Machine-learning estimates for possibly hypothetical materials

formula & space group & system & method & remark & result \\
\hline
MgHfO3 & Cmcm & Mg migration by the vacancy mechanism, path: the easiest & ML-r2SCAN on a learned potential's paths & - & E$_{mig}$ 1.33 eV \\
Te$_{4}$Mo$_{3}$Pd$_{3}$Pt$_{2}$S$_{24}$ & Amm2 & hydrogen in an interstitial position & ML-hybrid DFT (HSE06) & further charges may be stable & (0/−1) level relative to the valence band maximum 1.27 eV \\
Rb$_{3}$GeTe$_{3}$ & C2/c & tellurium vacancy & ML-DD-RSH-CAM & further charges may be stable & (0/−1) level relative to the valence band maximum 2.33 eV \\
ScBi$_{2}$Li$_{3}$S$_{6}$ & C2/m & - & ML-DFT (r2SCAN) & - & effective mass of holes 0.51 m_0 \\
AlFe$_{4}$Hf & F-43m & - & ML-DFT (r2SCAN) & - & predicted band gap E$_{g}$ 0.00 eV \\
PdIrLa$_{2}$ & Fm-3m & - & ML-DFT (r2SCAN) & - & room-temperature resistivity 19.0 μΩ·cm \\
ZnTe (zinc telluride) & Pnma & nitrogen replacing tellurium & ML-hybrid DFT (HSE06) & further charges may be stable & (0/−1) level relative to the valence band maximum 0.07 eV \\
CrP$_{5}$O$_{15}$ & Cmmm & - & ML-r2SCAN and HSE06 & - & optical dielectric constant 3.05 \\